ML estimates.

Crystal & Symmetry & System & Theory & Remark & Result \\
\hline
hexagonal Zr5Ga3O & #193 & - & ML-GW (G0W0@HSE06) & - & estimated bandgap energy 0.33 eV \\
triclinic Ba2ZnSi2O7 & #1 & - & ML-HSE & - & high-frequency relative permittivity 2.84 \\
orthorhombic Cu2MgSiS4 & #31 & diffusion of interstitial Cu, ion charge: 1, path: the easiest & ML-r²SCAN on a learned potential's paths & - & barrier height for migration 0.17 eV \\
ZnO(11-20)/MoO3(100) interface & - & - & ML-r²SCAN+rVV10 with HSE06 band edges & - & hole barrier from the film into the substrate 2.23 eV \\
Zn(0001)/cubic C(111), coincidence cell 3 & - & - & ML-r²SCAN+rVV10 with HSE06 band edges & this method failed a lab check & n-SBH 4.18 eV \\
monoclinic LaMoN3 & #8 & (001) facet & ML-r²SCAN & - & E_vac − E_VBM 5.21 eV \\
tetragonal Y8Bi3Te2As3 & #75 & - & ML-r²SCAN & - & room-temperature resistivity 30.6 μΩ-cm \\
MgHgZn2S4 & P-3c1 & - & ML-r²SCAN & - & hole effective mass m_h* 1.06 m_0 \\